These notes report only estimates from a machine-learned model of what the named methods would give, not calculations or measurements. Some random noise has been added.

The segregation energy (negative when the best interface site is more stable than a site inside the semiconductor) obtained with estimated r2SCAN for a single Zn interstitial sitting between the Y2Au film and the Si(001) surface (remark: an idealized interface) is -2.7 eV.
In this work, the relaxed separation work (lower of the values for leaving the impurity on the film or on the substrate) for the Sb(0001)-on-MoO2(010) (tugarinovite structure) interface carrying 1.2e15 atoms/cm² of Cl (remark: not checked against measurements) at the estimated r2SCAN level is 0.7 J/m2.
Estimated r2SCAN predicts the interfacial segregation energy for ScSi (CrB type) on SiGe(110) with S occupying one Si site at the interface (remark: an idealized interface) to be -3.4 eV.
Estimated pair binding energy (neutral charge states, negative if unbound) for substitutional Cr on the Ge site and the Li_i defect on neighbouring sites in SiGe (estimated HSE06): about 1.5 eV.
This section concerns a complex of the Al_W substitutional defect and interstitial C at nearest-neighbour separation in bulk 2H-WS2, whose binding energy (drop in energy from two distant neutral defects to one neutral pair) in estimated HSE06 is about 2.2 eV.
The estimated r2SCAN value of the film-substrate work of separation (including relaxation, with the impurity remaining on the surface where it is more stable) for the interface between Cu(111) and orthorhombic perovskite-type NaTaO3(010) containing 5.6e14 atoms/cm² of F (remark: not checked against measurements) is 0.6 J/m².
The defect binding energy (pair and separate parts all uncharged, positive means bound) for an extra Sc atom between lattice sites immediately neighbouring substitutional In in silicon, according to estimated HSE06, is about 1.75 eV.
In the case of one Ge atom in place of a host Si atom at the buried interface of LaB6 (relaxed from COD 2104747)-covered Si(001) (remark: an idealized interface), the segregation energy from estimated r2SCAN is about -0.38 eV.
The value we adopt for the estimated HSE06 binding energy (neutral pair relative to its separate neutral parts, positive if bound) of one Nb atom in place of a host Si atom and the Y-on-Si substitution side by side in SiGe, ordered as zinc blende (the real alloy is random) is 1.5 eV.
The estimated HSE06 data give the binding energy (cost of moving the two defects far apart, all species neutral) for the nearest-neighbour pair of one Co atom in place of a host Si atom and one Sc atom in an interstitial position in Si as about 2.17 eV.
With the estimated r2SCAN functional, the work of adhesion (energy per area to part the interface into relaxed surfaces, leaving the impurity where the energy is lower) for Ru(0001) bonded to MoN(10-10) (δ-MoN structure) with an amount of C equivalent to 3/4 ML in between (remark: not checked against measurements) works out to 2.28 J/m2.
Estimated r2SCAN | the Ti(0001)/Ti-ended Mn5Si3-type Ti5Si3(10-11) junction incorporating H at a coverage of 0.59 ML (remark: not checked against measurements) | work of adhesion (energy per area to part the interface into relaxed surfaces, leaving the impurity where the energy is lower) | about 3.2 J/m²
The estimated HSE06 value of the binding energy (drop in energy from two distant neutral defects to one neutral pair) for the B_Ti substitutional defect as a nearest neighbour of the Fe-on-Ti substitution in SrTiO3 (I4/mcm) is 0.7 eV.
Density functional theory with estimated HSE06 puts the complex binding energy (sum of the two neutral formation energies minus that of the neutral pair) for a pair of adjacent defects in monolayer MoS2 comprising a single Nb atom replacing Mo and an extra B atom on the monolayer at 2.1 eV.
This section concerns substitutional P on the Zn site and a vacant Zn site in adjacent positions in the ZnSe lattice, whose binding energy (cost of moving the two defects far apart, all species neutral) in estimated HSE06 is 3.4 eV.
What does estimated r2SCAN give for the interfacial dopant segregation energy of an extra Ta atom between lattice sites sitting between the Er5Si3 film and the Si(001) surface (remark: an idealized interface)? about -2.1 eV.
The estimated HSE06 number for the binding energy (energy released when two neutral defects form a neutral pair) of substitutional Cl on the O site next to substitutional As on the O site in α-Al2O3 is 4.1 eV.
Next is the first-neighbour pair formed by C occupying one Ge site and one Na atom in place of a host Ge atom in germanium (remark: all defects neutral), where estimated HSE06 puts the defect-pair binding energy at 1.4 eV.
